Machine-learning estimates, not calculations

- AlN (P63mc), Si on the N site paired with a N vacancy in charge state +2, wurtzite: estimated r2SCAN diffusion barrier 3.86 eV